Estimates for ideal, clean interfaces

1. Fm-3m PbF2(110) on I-42d SiO2(100): ML-r2SCAN+rVV10 ideal work of separation 1.88 J/m2
2. Ca(001)/Si-terminated caesium chloride-structured RuSi(111) stack: ML-r2SCAN+rVV10 (remark: this method has passed no lab check, and failed one on pairs that react) ideal work of separation 2.86 J/m2
3. Ni(001) on GaN(10−10) (wurtzite structure): ML-r2SCAN+rVV10 (remark: this method failed its lab check) ideal work of separation 2.84 J/m2
4. PdCu$_{3}$(110) on a K$_{2}$S(111) substrate: ML-r2SCAN+rVV10 (remark: this method failed a lab check: work of separation) ideal work of separation 0.81 J/m2
5. Pd$_{13}$Te$_{3}$(100) on a Ca$_{2}$AsI(10$\bar{1}$4) substrate: ML-r2SCAN+rVV10 (remark: this method failed a lab check: work of separation) ideal work of separation 1.58 J/m2
6. Ag(111)/N-terminated ε-Fe2N-structured Ta$_{2}$N(0001) stack: ML-r2SCAN+rVV10 (remark: this method has passed no lab check, and failed one on pairs that react) ideal work of separation 1.34 J/m2
7. Li$_{2}$Se(110) on a TmNiSb(110) substrate: ML-r2SCAN+rVV10 ideal work of separation 1.35 J/m2
8. NiSb$_{2}$(010) on a PtCoO$_{2}$(0001) substrate: ML-r2SCAN+rVV10 ideal work of separation 3.47 J/m2
9. P-3m1 Er2O2Se(0001) on Fm-3m CeO2(111): ML-r2SCAN+rVV10 ideal work of separation 2.24 J/m2
10. ScRh$_{3}$(110) on an AlTi$_{4}$N$_{3}$(0001) substrate: ML-r2SCAN+rVV10 ideal work of separation 5.32 J/m2
11. BeSiN$_{2}$(100) on a BaSiO$_{3}$(001) substrate: ML-r2SCAN+rVV10 ideal work of separation 2.58 J/m2
12. Pa-3 MgSe2(100) on P-4m2 InGaSb2(001) [zincblende (100)]: ML-r2SCAN+rVV10 ideal work of separation 0.69 J/m2